Crystal & Space group & Functional & DOS effective mass m$_{d}$* of the conduction band [m0] \\
\hline
C$_{7}$H$_{16}$N$_{2}$O & P2$_{1}$2$_{1}$2, orthorhombic & ML-r²SCAN+rVV10 & 2.32 \\
KSr$_{2}$Si$_{3}$IO$_{12}$ & C2/m, monoclinic & ML-r2SCAN & 1.07 \\
rubidium nickel molybdenum oxide Rb$_{6}$Ni$_{2}$Mo$_{2}$O$_{11}$ & C2/c, monoclinic & ML-r²SCAN+U & 13.1 \\
thallium chromium sulfide Tl$_{3}$CrS$_{3}$ & P2$_{1}$/m, monoclinic & ML-r²SCAN+rVV10 & 0.67 \\
Rb5ReO6 & C2/m & ML-r2SCAN & 2.00 \\
Ca$_{2}$GeS$_{4}$ & Ama2, orthorhombic & ML-r2SCAN & 0.82 \\
AsScSe$_{2}$ & P2$_{1}$/c, monoclinic & ML-r2SCAN & 1.06 \\
C$_{2}$H$_{18}$ZnN$_{2}$O$_{12}$S$_{2}$ & P$\bar{1}$, triclinic & ML-r²SCAN+U+rVV10 & 0.65 \\
cesium rubidium cadmium fluoride CsRbCdF$_{4}$ & I4mm, tetragonal & ML-r2SCAN & 0.54 \\
intermetallic CrFeSn & F$\bar{4}$3m, cubic & ML-r2SCAN & 1.30 \\
SnTeO$_{3}$F$_{2}$ & P2$_{1}$/m, monoclinic & ML-r²SCAN+rVV10 & 1.44 \\
NdBi$_{2}$O$_{4}$Br & P4/mmm, tetragonal & ML-r2SCAN & 0.27 \\
CrV(PO4)2 & P1 & ML-r²SCAN+U & 10.7 \\
aluminum tin fluoride AlSnF$_{5}$ & C2/c, monoclinic & ML-r2SCAN & 2.06 \\
Li$_{2}$BaSiSeS$_{3}$ & Cm, monoclinic & ML-r2SCAN & 0.46 \\
Ge$_{14}$H$_{10}$CoN$_{8}$O$_{2}$ & C2/m, monoclinic & ML-r²SCAN+rVV10 & 2.61 \\